ML estimates.

With ML-r2SCAN+rVV10, we obtain for the NbSe2/monolayer GaSe contact an unrelaxed work of adhesion of 0.3 J/m2.